Estimates, from a fitted model

Columns: ML-estimated formation enthalpy [eV/atom]; ML-estimated coefficient of thermal conductivity [W/m·K]; ML-estimated Young modulus [GPa]
Ba₂Al₃Te₂O₃F₁₅, -3.3 1.07 66
Ba₇Sn₃₉, -0.36 7.4 41.6
Zr14Au51 (P6/m), -0.48 21.5 122
YbSi5, -0.22 12.9 132
Cu51Ti14, -0.07 27.9 151
LaGdIn₂Br₂O₅, -2.6 1.75 89
Sb₀.₅Y₇.₅S₉ (R3̄m), -2.3 6.6 98
Hg3IBr7, -0.50 0.325 16.0
CsK₃GaB₃H₁₆, -0.35 1.58 17.1
Tb₄Cd₃Ag₃Cl₃O₉, -2.3 2.08 74
Ho₂GeI₁₀, -1.1 0.472 18.2
Au₃Br₂, -0.04 0.69 14.3
La₁₄Ge₁₉, -0.8 2.67 94
Ag2FeSnSe4 (I-42m), -0.31 0.75 40.5
FeLaBe, -0.04 5.3 57
Ho₅As₃, -1.4 4.35 113